Values estimated by a neural network for known or invented materials

Calculations on monoclinic BiMoO4Cl in C2/m with ML-r²SCAN yield an ion-clamped dielectric constant of 4.04.
With ML-r²SCAN, we obtain for tetragonal AgCd2InS4 in P4bm an electronic part of the relative permittivity at the r²SCAN level of 5.79.
Calculations on monoclinic C4H8BCsO4 in Cc with ML-r2SCAN and r2SCAN+rVV10 yield an ion-clamped dielectric constant of 2.35.
With ML-r²SCAN, we obtain for orthorhombic Ca2YMoO5N in Ima2 an ion-clamped dielectric constant of 4.12.
Calculations on trigonal YInTeO6 in P-31c with ML-HSE06 yield an ion-clamped dielectric constant of 3.57.
Calculations on tetragonal Tl2SBr2Cl4 in I4/m with ML-HSEsol yield an ion-clamped dielectric constant of 4.79.
Calculations on SnS2O3·2H2O in P21/c with ML-r²SCAN yield an electronic part of the relative permittivity at the r²SCAN level of 3.08.
With ML-HSEsol, we obtain for hexagonal RbCdAs in P63/mmc an ion-clamped dielectric constant of 8.9.
Calculations on AgTcO4 in I41/a with ML-r²SCAN yield an ion-clamped dielectric constant of 5.07.
With ML-HSE06, we obtain for triclinic C13H10BrN3O in P-1 an ion-clamped dielectric constant of 3.09.
Calculations on monoclinic Rb2AcSbTe4 in P2/m with ML-HSE06 yield an ion-clamped dielectric constant of 7.47.
With ML-r²SCAN, we obtain for triclinic GdV6Cr2Sb3O27 in P-1 an ion-clamped dielectric constant of 4.04.
With ML-HSE06, we obtain for YAsO4 in P21/c an ion-clamped dielectric constant of 3.35.
With ML-r²SCAN, we obtain for Ca2Zn2O2SeS in P3m1 an ion-clamped dielectric constant of 4.70.
Calculations on rhombohedral CaMgIn2O4 in R-3m with ML-r²SCAN yield an ion-clamped dielectric constant of 4.83.
Calculations on triclinic K4La4Te14Se in P-1 with ML-HSE06 yield an ion-clamped dielectric constant of 8.3.